Estimates for ideal, clean interfaces

YGe3 (010)/SrHg (100) | ML-r2SCAN+rVV10 | work of interfacial separation: 2.32 J/m^2